# Learned estimates of DFT results

Compound; Symmetry; Functional; sub-gap reflectivity R
InGa4Bi3Te8 (indium gallium bismuth telluride); Pmna; ML-DFT-HSE06; 0.344
ordered KTa0.25Nb0.75O3; R3; ML-DFT-r2SCAN; 0.128
ordered ZnTe0.2S0.8; I-4m2; ML-DFT-HSE06; 0.167
TlAgThSe3 (thallium silver thorium selenide); Cmcm; ML-DFT-HSE06; 0.214
Rb6HgS4 (rubidium mercury sulfide); P63mc; ML-r²SCAN and r²SCAN+rVV10; 0.098
CrPSe; Pbca; ML-DFT-r2SCAN; 0.348
Br2 Fe6 Ge1 Li8 O26 Si6; P-1; ML-DFT-r2SCAN; 0.076
Ca1 Ni3 O24 Pb2 Te6; Fmm2; ML-DFT-HSE06; 0.121